GdP<sub>2</sub> (210) [P4<sub>3</sub>2<sub>1</sub>2], from the bulk band edges by ML-HSE06 → EA 3.42 eV
TiIrSn [F-43m] by ML-r2SCAN → Debye temperature from the first moment of the phonon density of states 296 K
KBa<sub>4</sub>Bi<sub>4</sub>Sb [Imm2] by ML-r²SCAN+rVV10 → crystallographic density D<sub>x</sub> 6.24 g/cm^3
ordered Cd<sub>0.25</sub>Zn<sub>0.75</sub>S [Pmn2<sub>1</sub>] by ML-r2SCAN → vibrational free energy at 50 K 37.1 meV/atom
Mg4Sc6Al3Tl2Ag5Rh8 [Pmm2] by ML-r2SCAN → bulk modulus (K) 113 GPa
HfPdAu [C2/m] by ML-r2SCAN → cohesive energy including spin-orbit coupling 5.40 eV/atom
Ag6Pt2Br [Immm] by ML-r2SCAN → unscreened plasma energy (minimum over polarisation directions) 3.32 eV
La<sub>3</sub>PuO<sub>4</sub>Cl<sub>4</sub> [P2<sub>1</sub>] by ML-r²SCAN+U → E(VB) − E(VB−1) in the spin channel of the valence-band maximum 0.010 eV